{"formula": "In11Ge22Te20Se47 glass (at.%)", "xc": "ML-r2SCAN with HSE06's shift", "remark": "a learned potential made the glass; this method failed a lab check", "predicted Tauc-plot optical bandgap [eV]": 1.07}
{"formula": "(TiO2)0.618(HfO2)0.335(Al2O3)0.047 glass", "xc": "ML-r2SCAN with HSE06's shift", "remark": "a learned potential made the glass; this method failed a lab check", "predicted Tauc-plot optical bandgap [eV]": 4.15}
{"formula": "(HfO2)0.81(TiO2)0.19 glass", "xc": "ML-r2SCAN with HSE06's shift", "remark": "a learned potential made the glass; this method failed a lab check", "predicted Tauc-plot optical bandgap [eV]": 4.32}
{"formula": "Ge7Sb11Te82 glass (at.%)", "xc": "ML-r2SCAN with HSE06's shift", "remark": "a learned potential made the glass; this method failed a lab check", "predicted Tauc-plot optical bandgap [eV]": 0.50}